Machine-learning estimates, not calculations

Crystal & Method & Remark & Work of separation [J/m²] \\
\hline
Si₃Ge(210) [diamond structure (310)]/La₂Si₂O₇(001) interface & ML-estimated r2SCAN+rVV10 & - & 1.71 \\
TiAl(101)/HfO₂(100) (polar orthorhombic hafnia structure) & ML-estimated r2SCAN+rVV10 & this method failed a lab check: a work of adhesion's change between two substrates & 1.86 \\
RbCl(100)/cubic C(100) interface & ML-estimated r2SCAN+rVV10 & - & 0.33 \\
Mo₂C(010)/SrSn₂As₂(0001) interface & ML-estimated r2SCAN+rVV10 & - & 1.79 \\
cubic GaN(110)/HfGeTe₄(010) interface & ML-estimated r2SCAN+rVV10 & - & 0.28 \\
Fm-3m TiN(100) on Pnnm Ti2Se(100) & ML-estimated r2SCAN+rVV10 & - & 2.02 \\
FeNi₃(111)/YB₆(111) interface & ML-estimated r2SCAN+rVV10 & - & 3.12 \\
Ir(001)/PtCoO₂(112̄0) (delafossite structure) & ML-estimated r2SCAN+rVV10 & this method has passed no lab check, and failed one on pairs that react & 3.06 \\